Neither calculated nor measured, every value below is a machine-learned model's estimate of what the named method would find. Some random noise has been added.

This section concerns Ca(111) in contact with TaN-ended ε-Fe2N-type Ta2N(-12-11) across an interface containing 1.62 ML of S (remark: this method has passed no lab check, and failed one on pairs that react), whose work of separation (relaxed, with the impurity staying on whichever surface gives the lower energy) in ML-r2SCAN+rVV10 is 1.48 J/m².
In this work, the relaxed separation energy per unit area for the Pd(111)/VB(111) (CrB structure) stack with 0.88 ML of F between the layers (remark: not checked against measurements) at the ML-r2SCAN level is 0.2 J/m2.
This section concerns the Nb(110)-on-Ta-ended tungsten carbide-type TaN(0001) interface carrying Mn at a dose of 1.3e15 cm^-2 (remark: not checked against measurements), whose relaxed work of adhesion in ML-r2SCAN is about 4.9 J/m2.
For reference, the ML-r2SCAN interfacial work of separation for Au(111)/rock salt-type TiN(110) with S at an areal density of 2.0 nm^-2 between film and substrate (remark: not checked against measurements) is 0.9 J/m2.
Within ML-r2SCAN, the work of adhesion (energy per area to part the interface into relaxed surfaces, leaving the impurity where the energy is lower) for Ru(0001) deposited over 8.5e14 Si atoms per square centimetre on fluorite-type SrF2(110) (remark: not checked against measurements) comes to 0.4 J/m².
What does ML-r2SCAN+rVV10 give for the work of separation after relaxation of Nb-ended aluminium diboride-type NbB2(0001) covered first with 9.3 atoms/nm² of Cr and then with Cu(111) (remark: this method has passed no lab check, and failed one on pairs that react)? 3.2 J/m².
Next is a layer of Os(0001) on a substrate of wurtzite-type ZnO(10-10) with C at a dose of 1.2e15 cm^-2 sandwiched between them (remark: this method failed a lab check: a work of adhesion's change between two substrates), where ML-r2SCAN+rVV10 puts the relaxed separation work (lower of the values for leaving the impurity on the film or on the substrate) at 1.7 J/m2.
Evaluating the impurity-modified work of separation for the interface between Cu(001) and pseudobrookite-type Ta3N5(110) containing 6.2 Cl atoms per square nanometre (remark: this method failed its lab check) with ML-r2SCAN+rVV10 gives about 0.6 J/m2.
Our ML-r2SCAN estimate of the relaxed work of separation (cost per unit area of detaching the film, with the impurity on the more favourable face) for the Al(111)-on-AlF3(01-12) (rhombohedral trifluoride structure) interface carrying H at an areal density of 6.9 nm^-2 (remark: not checked against measurements) is 0.8 J/m2.
The relaxed work of separation for Ag(001) deposited over F at an areal density of 10.8 nm^-2 on WSi2(001) (molybdenum disilicide structure) (remark: this method has passed no lab check, and failed one on pairs that react), according to ML-r2SCAN+rVV10, is 0.47 J/m².
Result for Co(0001) on VB(111) (CrB structure) with N impurities at 8.6e14 cm⁻² between them (remark: this method has passed no lab check, and failed one on pairs that react), ML-r2SCAN+rVV10 level, relaxed separation work (lower of the values for leaving the impurity on the film or on the substrate): 3.2 J/m².
System: the Ir(111)/rock salt-type SrO(110) boundary decorated with a sheet density of 1.2e15 Cl atoms per cm² (remark: this method failed a lab check: a work of adhesion's change between two substrates); functional: ML-r2SCAN+rVV10; relaxed interfacial work of separation: 1.4 J/m2.
The relaxed separation work (lower of the values for leaving the impurity on the film or on the substrate) that ML-r2SCAN assigns to FeB-type HfSi(111) coated with In(101), with B at an areal density of 10.4 nm^-2 at the boundary (remark: not checked against measurements) is 0.7 J/m2.
